Rough figures, taken from calculations and perturbed at random

- periclase (MgO), N on O's site next to interstitial H: approximate HSE06 charge-conserving binding energy for N_O(-1) + H_i(-1) → N_O–H_i(-2) -0.16 eV
- HfO2 in Pca21, Sc_Hf-Sr_Hf pair: approximate HSE06 (remark: the host may rearrange around Sc_Hf–Sr_Hf(+1); the host may rearrange around Sr_Hf(+1)) fixed-charge binding energy (q = +1) 0.84 eV
- 4H-SiC in P63mc, Be on the Si site next to a P_C substitution: approximate HSE06 0/-1 thermodynamic level (from VBM) 0.59 eV
- silicon, 0 state of diffusing Cu interstitials, unpaired electrons: 1: approximate r2SCAN (remark: At the lowest form or the saddle a carrier is only weakly bound, and spreads over much of the supercell) migration barrier (in all three dimensions) 0.15 eV